| Formula | Space group | System | Theory | Remark | Result |
|---|---|---|---|---|---|
| Sr2Ge3O8 | R-3 | - | ML-r2SCAN0 | - | ε(0) 10.7 |
| Ni3Si on AlGaAs2(001) | - | - | ML-r2SCAN | - | areal energy density of the interface 1.31 J/m^2 |
| HfO<sub>2</sub>(10-1) [P2<sub>1</sub>/c] on ZnV<sub>2</sub>O<sub>6</sub>(201) [C2/m] | - | - | ML-r2SCAN+rVV10 with HSE06 band edges | - | VBO (film relative to the substrate) 0.72 eV |
| samarium silver tungsten oxide SmAgW<sub>2</sub>O<sub>8</sub> | C2/m, no. 12 | - | ML-r2SCAN | - | ion-clamped dielectric constant 4.49 |
| β-Al<sub>1.5</sub>In<sub>0.25</sub>Ga<sub>0.25</sub>O<sub>3</sub>/β-(In<sub>x</sub>Ga<sub>1−x</sub>)<sub>2</sub>O<sub>3</sub> (x = 0.25) heterostructure grown on β-Ga<sub>2</sub>O<sub>3</sub>(010) | - | - | an ML model of a dielectric-dependent hybrid + SOC | this method failed a lab check | VBO (first layer relative to the second layer) -0.22 eV |
| Sn<sub>16.4</sub>Ga<sub>11.3</sub>Zn<sub>11.3</sub>O<sub>61</sub> glass | - | - | ML-r2SCAN+rVV10 | a learned potential made the glass | modulus of elasticity 119 GPa |
| Au2 Ge1 Te3 | Cmc2<sub>1</sub>, no. 36 | - | ML-r2SCAN+rVV10 | - | K<sub>0</sub> 41.8 GPa |
| antifluorite sodium polonide | - | - | ML-r2SCAN+rVV10 | - | hole effective mass 1.78 m_e |
| Ca2LaS3 | P-3m1 | - | ML-PBEsol | - | shear modulus G 42.2 GPa |
| Ba-Au-Ga compound Ba<sub>2</sub>Au<sub>7</sub>Ga<sub>2</sub> | C2/m, no. 12 | - | ML-r2SCAN | - | ħω_p 3.91 eV |
| TmBi2O4I | P4/mmm | - | ML-r2SCAN+rVV10 | - | E<sub>form</sub> -2.18 eV/atom |
| GaY3O6 | C2 | neutral Y vacancy, Y-rich | ML-r2SCAN | - | defect formation energy 13.68 eV |
| Hg<sub>0.125</sub>Zn<sub>0.875</sub>S<sub>0.25</sub>Te<sub>0.75</sub>/In<sub>0.1875</sub>Al<sub>0.8125</sub>As<sub>0.875</sub>Sb<sub>0.125</sub> heterostructure grown on GaSb(001) | - | - | ML-HSE06 + SOC | this method failed a lab check | VBO (first layer relative to the second layer) -0.07 eV |
| lithium aluminum gallium carbide LiAlGa<sub>4</sub>C<sub>4</sub> | Cmce, no. 64 | - | ML-r2SCAN | - | E<sub>form</sub> 0.01 eV/atom |
| C1 Ge1 Mn2 | P6<sub>3</sub>/mmc, no. 194 | (0001) facet | ML-r2SCAN | - | work function 4.98 eV |
| Al4 C4 Si1 | P6<sub>3</sub>mc, no. 186 | Ti dopant on an Al site (TiAl) | ML-HSE06 | further charges may be stable | (+/0) thermodynamic transition level above the valence band edge 1.85 eV |
| copper vanadium oxide Cu<sub>4</sub>VO<sub>4</sub> | P4/nmm, no. 129 | - | ML-r2SCAN+U | - | estimated energy band gap 0.39 eV |
| CuScSb2S5 | Cmc21 | - | ML-HSE06 | - | estimated energy band gap 1.47 eV |
| Nb9Cr2S10 | P-62m | (001) surface | ML-r2SCAN | - | surface energy σ 0.81 J/m^2 |
| CuO (copper monoxide) | Cmce, no. 64 | (001) facet | ML-r2SCAN+rVV10 | - | ionisation energy 5.34 eV |
| MoTe<sub>2</sub> (molybdenum(IV) telluride) | R3m, no. 160 | Nb dopant on a Mo site (NbMo) | ML-r2SCAN+rVV10 with HSE06 band edges | further charges may be stable | (0/-) thermodynamic transition level above the valence band edge 0.08 eV |
| barium nickel germanide BaNiGe<sub>2</sub> | Cmcm, no. 63 | - | ML-r2SCAN | - | electrical resistivity at 300 K 40.0 uOhm cm |
| Cd8 Cl1 F7 H16 N8 | P-1, no. 2 | - | ML-r2SCAN | without LO-TO splitting | highest phonon wavenumber at q = 0 (without LO–TO splitting) 3643 cm-1 |
| gallium aluminum chromium selenide Ga<sub>2</sub>AlCrSe<sub>6</sub> | C2/c, no. 15 | - | ML-r2SCAN, quasi-harmonic to first order | - | r²SCAN orientation-averaged coefficient of linear thermal expansion at room temperature 9.5 ppm/K |
| Ca3U2Ga3Os2 | C2/c | - | ML-r2SCAN | - | estimated energy band gap 0.00 eV |
| In0.5Ga0.5As/Hg0.4375Cd0.25Mg0.3125S0.875Se0.125 on InP(001) | - | - | ML-HSE06 + SOC | this method failed a lab check | CBO (second layer relative to the first layer) -0.09 eV |
| Cu6 Ge1 Mn1 O8 | P1, no. 1 | Cu vacancy migration, ion charge: 1, path: the easiest | ML-r2SCAN on a learned potential's paths | - | E<sub>m</sub> 0.58 eV |
| titanium gallium gold carbide Ti<sub>7</sub>Ga<sub>6</sub>AuC<sub>6</sub> | P2<sub>1</sub>, no. 4 | - | ML-r2SCAN | - | estimated energy band gap 0.00 eV |
| Hf<sub>33.7</sub>Sr<sub>5</sub>O<sub>38.6</sub>N<sub>22.6</sub> glass | - | - | ML-r2SCAN with HSE06's shift | a learned potential made the glass; this method failed a lab check | estimated Tauc optical gap 3.50 eV |
| amorphous Ge64Zr27Mg9 oxide | - | - | ML-r2SCAN | a learned potential made the glass | total dielectric constant (electronic + ionic) 10.7 |
| Ba<sub>3</sub>GeO(010) [Pnma]/HfS<sub>2</sub>(0001) [P-3m1] interface | - | - | ML-r2SCAN+rVV10 | this method failed a lab check | work of interfacial separation 0.93 J/m^2 |
| Al4 As2 Se3 | Pc, no. 7 | - | ML-r2SCAN+rVV10 | - | hole effective mass 0.97 m_e |